compound; functional; remark; interface separation energy [J m-2]
film of Pmmn Cu3Ge(100) on Pnma Cr3C2(001); ML-r2SCAN+rVV10; this method failed a lab check; 3.6
R-3m PdCoO2(01-12) on P21/c Ca3WO6(010); ML-r2SCAN+rVV10; this method failed a lab check; 1.5